ML-HSE06 predicts that monoclinic In<sub>6</sub>CuRu<sub>2</sub>O<sub>12</sub> [C2/m] has a predicted band gap of 0.28 eV. ML-HSE06 predicts that hexagonal PtHfTa<sub>2</sub>N<sub>2</sub> [P6<sub>3</sub>/mmc] has a predicted band gap of 0.00 eV. ML-HSE06 gives triclinic BiSb<sub>3</sub>O<sub>6</sub> [P-1] a predicted band gap of 3.40 eV. ML-HSE06 predicts that Al4BAsC7 [P1] has a predicted band gap of 1.56 eV. ML-HSE06 predicts that monoclinic BaCr<sub>3</sub>Fe<sub>2</sub>W<sub>3</sub>O<sub>18</sub> [C2] has a predicted band gap of 2.21 eV. ML-evGW0 predicts that triclinic Be<sub>2</sub>NbN<sub>3</sub> [P-1] has a predicted band gap of 2.95 eV. ML-HSEsol gives SrSb2Te4 [P21/c] a predicted band gap of 0.88 eV. ML-HSE06 gives CoVTe4 [Pmn21] a predicted band gap of 0.00 eV.